# Predictions of a model fitted to DFT for possibly hypothetical materials (not simulated directly)

Compound	Symmetry	Method	Result
tetragonal intermetallic Ba$_{2}$Ir$_{3}$In$_{5}$	I-4, No. 82	ML-r2SCAN	highest plasma frequency 2.7 eV
C24H14F12N4O8Rh2	P-1	ML-r2SCAN+rVV10 shifted to the HSE06 gap	predicted onset above band gap 0.06 eV